Neural-network predictions for known or invented materials

[ML-r2SCAN+rVV10 with HSE06 band edges] Si2N2O(110) (sinoite type)–Ir(001) interface: n-type Schottky barrier = 4.4 eV
[ML-r2SCAN+rVV10 with HSE06 band edges] CoAl(110) on CaTiO3(100) (orthorhombic perovskite structure): n-type Schottky barrier = 0.1 eV
[ML-r2SCAN+rVV10 with HSE06 band edges] GaN(11−20) (wurtzite type)–Ru(0001) interface: n-type Schottky barrier = 1.3 eV
[ML-r2SCAN+rVV10 with HSE06 band edges] MgWO4(−111) (wolframite type)–Pd(111) interface: n-type Schottky barrier = 1.3 eV
[ML-r2SCAN+rVV10 with HSE06 band edges] Pd(111) on Ta3N5(110) (pseudobrookite structure): n-type Schottky barrier = 0.8 eV
[ML-r2SCAN+rVV10 with HSE06 band edges] Sr-terminated SrSnO3(010) (orthorhombic perovskite type)–Cu(001) interface: n-type Schottky barrier = 0.5 eV
[ML-r2SCAN+rVV10 with HSE06 band edges] AlF3(11−20) (rhombohedral trifluoride type)–Ir(111) interface: n-type Schottky barrier = 2.3 eV
[ML-r2SCAN+rVV10 with HSE06 band edges] Cr(110) on MgF2(101) (rutile structure): n-type Schottky barrier = 2.9 eV
[ML-r2SCAN+rVV10 with HSE06 band edges] Pd(001) on GeO2(101) (rutile structure): n-type Schottky barrier = 1.0 eV
[ML-r2SCAN+rVV10 with HSE06 band edges] ZnWO4(010) (wolframite type)–Al3Sc(111) interface: n-type Schottky barrier = 0.3 eV
[ML-r2SCAN+rVV10 with HSE06 band edges] Li2O(110) (antifluorite type)–Rh(001) interface: n-type Schottky barrier = 3.7 eV
[ML-r2SCAN+rVV10 with HSE06 band edges] NaCl(110) (rock salt type)–Os(0001) interface: n-type Schottky barrier = 2.8 eV
[ML-r2SCAN+rVV10 with HSE06 band edges] LaGaO3(120) (orthorhombic perovskite type)–Sb(0001) interface: n-type Schottky barrier = 2.4 eV
[ML-r2SCAN+rVV10 with HSE06 band edges] CaMoO4(001) (scheelite type)–Ir(001) interface: n-type Schottky barrier = 1.1 eV
[ML-r2SCAN+rVV10 with HSE06 band edges] Zr-terminated SrZrO3(010) (orthorhombic perovskite type)–CuZn(110) interface: n-type Schottky barrier = 2.1 eV
[ML-r2SCAN+rVV10 with HSE06 band edges] TiO2(101) (anatase structure)–Os(0001) interface: n-type Schottky barrier = 0.3 eV
[ML-r2SCAN+rVV10 with HSE06 band edges] Ru(0001) on CaO(001) (rock salt structure): n-type Schottky barrier = 2.8 eV
[ML-r2SCAN+rVV10 with HSE06 band edges] InTaO4(010) (wolframite type)–Mo(110) interface: n-type Schottky barrier = 1.2 eV
[ML-r2SCAN+rVV10 with HSE06 band edges] HfGeO4(112) (scheelite type)–RuAl(110) interface: n-type Schottky barrier = 2.6 eV
[ML-r2SCAN+rVV10 with HSE06 band edges] Pd(001) on LiAlO2(100) (γ-LiAlO2 structure): n-type Schottky barrier = 2.8 eV
[ML-r2SCAN+rVV10 with HSE06 band edges] SnO2(110) (rutile type)–In(101) interface: n-type Schottky barrier = -0.5 eV
[ML-r2SCAN+rVV10 with HSE06 band edges] SrMoO4(001) (scheelite type)–Fe(110) interface: n-type Schottky barrier = 0.9 eV
[ML-r2SCAN+rVV10 with HSE06 band edges] TiO2-terminated BaTiO3(001) (cubic perovskite type)–Nb(110) interface: n-type Schottky barrier = -0.1 eV
[ML-r2SCAN+rVV10 with HSE06 band edges] ZnO(10−10) (wurtzite type)–RuAl(110) interface: n-type Schottky barrier = 0.0 eV
[ML-r2SCAN+rVV10 with HSE06 band edges] NaTaO3(010) (orthorhombic perovskite type)–Bi(0001) interface: n-type Schottky barrier = 1.1 eV
[ML-r2SCAN+rVV10 with HSE06 band edges] Ga2O3(0001) (corundum structure)–Ir(111) interface: n-type Schottky barrier = 2.4 eV
[ML-r2SCAN+rVV10 with HSE06 band edges] Be(0001) on Li3PO4(110) (lithiophosphate structure): n-type Schottky barrier = 5.2 eV
[ML-r2SCAN+rVV10 with HSE06 band edges] Pb(001) on Ca-ended CaSnO3(010) (orthorhombic perovskite structure): n-type Schottky barrier = 0.8 eV
[ML-r2SCAN+rVV10 with HSE06 band edges] SrF2(110) (fluorite type)–TiN(001) interface: n-type Schottky barrier = 2.1 eV
[ML-r2SCAN+rVV10 with HSE06 band edges] CaMoO4(112) (scheelite type)–Cu(111) interface: n-type Schottky barrier = 0.7 eV
[ML-r2SCAN+rVV10 with HSE06 band edges] SrSnO3(001) (orthorhombic perovskite type)–W(110) interface: n-type Schottky barrier = -0.1 eV
[ML-r2SCAN+rVV10 with HSE06 band edges] Li-terminated LiAlO2(101) (γ-LiAlO2 type)–CuAu(101) interface: n-type Schottky barrier = 3.2 eV